ML-DFT-r2SCAN predicts that the (10-10) face of Ba4Nb2O9 (P63/m) has an occupied surface-state energy referenced to the valence band top of 0.193 eV. ML-r2SCAN+U gives the (10-11) face of CdPtCl6 (R-3) an occupied surface-state energy referenced to the valence band top of 0.321 eV. ML-r2SCAN+rVV10 gives the (100) surface of BaGeS3 (P21/c) an occupied surface-state energy referenced to the valence band top of 0.272 eV. ML-DFT-r2SCAN predicts that the (210) face of strontia (Fm-3m) has an occupied surface-state energy referenced to the valence band top of 0.291 eV. ML-DFT-r2SCAN predicts that the (11-26) surface of LiTaF6 (R-3) has an occupied surface-state energy referenced to the valence band top of 0.426 eV. ML-DFT-r2SCAN gives the (010) surface of K3NaCe2O6 (C2/m) an occupied surface-state energy referenced to the valence band top of 0.258 eV. ML-DFT-r2SCAN gives the (10-14) surface of MgSiO3 (R-3) an occupied surface-state energy referenced to the valence band top of 0.71 eV. ML-DFT-r2SCAN predicts that the (001) face of Ga2Si2O7 (P-1) has an occupied surface-state energy referenced to the valence band top of 0.66 eV. ML-r2SCAN+U gives the (101) face of NiCrP2O7 (P-1) an occupied surface-state energy referenced to the valence band top of 0.258 eV. ML-r2SCAN+rVV10 predicts that the (110) surface of Fr2SnI6 (Fm-3m) has an occupied surface-state energy referenced to the valence band top of 0.175 eV. ML-DFT-r2SCAN gives the (11-20) face of CaAuO2 (R-3m) an occupied surface-state energy referenced to the valence band top of 0.220 eV. ML-DFT-r2SCAN gives the (001) face of Na3ZnHP2O8 (P-1) an occupied surface-state energy referenced to the valence band top of 0.273 eV. ML-DFT-r2SCAN predicts that the (10-11) face of GaCrN2 (R-3m) has an occupied surface-state energy referenced to the valence band top of 0.270 eV. ML-DFT-r2SCAN predicts that the (12-32) face of Pd2Ti7O16 (R-3) has an occupied surface-state energy referenced to the valence band top of 0.209 eV. ML-r2SCAN+U gives the (010) face of CeGa2O4Cl (P-1) an occupied surface-state energy referenced to the valence band top of 0.226 eV. ML-DFT-r2SCAN predicts that the (100) face of SrTi(PO4)2 (C2/m) has an occupied surface-state energy referenced to the valence band top of 1.30 eV.